Estimated by a model fitted to DFT

{"formula": "4H-SiC", "case": "nearest-neighbor pair of Se replacing a C atom and a Cl_C substitution", "xc": "ML-estimated HSE06", "binding energy of the +1 complex [eV]": 0.8}
{"formula": "alpha-Al2O3", "sg": "R-3c", "case": "P_Al-H_i complex", "xc": "surrogate HSE06", "binding energy of the neutral pair [eV]": 2.28}
{"formula": "c-Si", "case": "In_Si-N_i pair", "xc": "ML-predicted HSE06", "defect-pair binding energy for In_Si(-1) + N_i(+1) → In_Si–N_i(0) [eV]": 1.09}
{"formula": "wurtzite AlN", "case": "first-neighbour pair formed by B at a site normally held by Al and a single La atom replacing Al", "xc": "estimated HSE06", "neutral-state association energy [eV]": 0.59}
{"formula": "wurtzite GaN", "case": "Li_i-Li_i pair", "xc": "ML-estimated HSE06", "binding energy of the neutral pair [eV]": -0.29}
{"formula": "polar orthorhombic HfO2", "sg": "Pca21", "case": "substitutional Si on the O site and a single O interstitial side by side", "xc": "ML-estimated HSE06", "energy released by the reaction Si_O(-2) + O_i(-2) → Si_O–O_i(-4) [eV]": 0.25}
{"formula": "monoclinic ZrO2", "case": "barium on the zirconium site paired with calcium at a zirconium site", "xc": "ML-HSE06", "binding energy of the neutral pair [eV]": 1.46}
{"formula": "α-quartz SiO2", "case": "complex of substitutional P on the O sublattice and the O vacancy", "xc": "ML-estimated HSE06", "neutral complex dissociation energy [eV]": 1.14}
{"formula": "InGaZnO4", "sg": "P2/m", "case": "Ge on In's site next to a vacancy of In, an ordered alloy", "xc": "ML-predicted HSE06", "stabilization energy of the pair in Ge_In(+1) + v_In(-3) → Ge_In–v_In(-2) [eV]": 1.3}